At the ML-r2SCAN+rVV10 level, Si–N–H glass (25 at.% Si, 29 at.% N and 46 at.% H, ρ = 2.274 g/cm³) (remark: a learned potential made the glass) shows an elastic modulus of 105 GPa.